ML estimates

Task: estimate the ML-r²SCAN result for Cs₂PoTePb [P6₃/mmc, No. 194].
Answer: Frohlich constant for electrons 1.32

Q: What does ML-r²SCAN give for Y₆Ag₅Zn [Cmmm, No. 65]?
A: The electronic DOS g(EF) is 0.575 per eV per atom.

Task: estimate the ML-r2SCAN+rVV10 result for Ba4NI3 [P2/c].
Answer: DFT+SOC formation energy -1.42 eV/atom

Task: estimate the ML-r²SCAN result for Sc₃CoF₂ [Pnma, No. 62].
Answer: √⟨v_F²⟩ 1.62 ×10⁵ m/s